an ML model of the study of adsorption in HSE06+D4 (starting from r2SCAN+rVV10's structures) gives HgCo$_2$Se$_4$ (100) (Fd$\bar{3}$m, cubic) a HSE06-D4 E$_{ad}$ of S of 0.1 eV.

ML-RPBE gives AgLiZnGeTe$_4$ (010) (Pc, monoclinic) a hydrogen adsorption energy calculated with the RPBE functional of 1.1 eV.